# Values estimated by a neural network for known or invented materials

With ML-DFT (r2SCAN), we obtain for GaTaO₄ (space group C2/m, no. 12) a vibrational Helmholtz free energy at 1000 K of -202 meV per atom.
Calculations on MnSbSe₂Br (space group Pnma, no. 62) with ML-r²SCAN+rVV10 yield a vibrational Helmholtz free energy at 1000 K of -480 meV per atom.
With ML-DFT (r2SCAN), we obtain for Ti₂NO (space group Pmmm, no. 47) a vibrational Helmholtz free energy at 1000 K of -188 meV per atom.
With ML-DFT (r2SCAN), we obtain for HfTe (space group P-6m2) a vibrational Helmholtz free energy at 1000 K of -448 meV per atom.
With ML-DFT (r2SCAN), we obtain for Rh₂ZrS₅ (space group P6₃/mmc, no. 194) a vibrational Helmholtz free energy at 1000 K of -303 meV per atom.
With ML-DFT (r2SCAN), we obtain for SrY₄Si₃O₁₃ (space group P6₃, no. 173) a vibrational Helmholtz free energy at 1000 K of -189 meV per atom.
Calculations on Na3AuSe2 (space group R-3c) with ML-r²SCAN+rVV10 yield a vibrational Helmholtz free energy at 1000 K of -470 meV per atom.
With ML-DFT (r2SCAN), we obtain for Rb₂PtF₆ (space group P3̄m1, no. 164) a vibrational Helmholtz free energy at 1000 K of -354 meV per atom.
With ML-DFT (r2SCAN), we obtain for Ba₃W₂Al₃ (space group P6₃/mmc, no. 194) a vibrational Helmholtz free energy at 1000 K of -467 meV per atom.
With ML-DFT (r2SCAN), we obtain for KF (space group P63mc) a vibrational Helmholtz free energy at 1000 K of -393 meV per atom.
With ML-DFT (r2SCAN), we obtain for Ag2TiGeO5 (space group P4/nmm) a vibrational Helmholtz free energy at 1000 K of -296 meV per atom.
Calculations on LaVO₄ (space group Pmm2, no. 25) with ML-DFT (r2SCAN) yield a vibrational Helmholtz free energy at 1000 K of -230 meV per atom.
Calculations on Sc2CoGeO6 (space group P21/c) with ML-r²SCAN+U yield a vibrational Helmholtz free energy at 1000 K of -187 meV per atom.
Calculations on PrU₃O₈ (space group Amm2, no. 38) with ML-r²SCAN+U yield a vibrational Helmholtz free energy at 1000 K of -266 meV per atom.
Calculations on CoB₂S₄ (space group I4̄, no. 82) with ML-DFT (r2SCAN) yield a vibrational Helmholtz free energy at 1000 K of -193 meV per atom.
With ML-DFT (r2SCAN), we obtain for MgCu(SO₄)₂ (space group C2/m, no. 12) a vibrational Helmholtz free energy at 1000 K of -148 meV per atom.